Task: estimate the ML-r2SCAN result for ScZr3Co8 (R3m).
Answer: estimated Eg 0.00 eV

Task: estimate the ML-r2SCAN result for LaIr2Al (Cmcm).
Answer: estimated Eg 0.00 eV

Task: estimate the ML-r2SCAN result for CuSiAsS (R3m).
Answer: estimated Eg 0.36 eV

Q: What does ML-r2SCAN give for SnTa3Se6 (C2/m)?
A: The estimated Eg is 0.00 eV.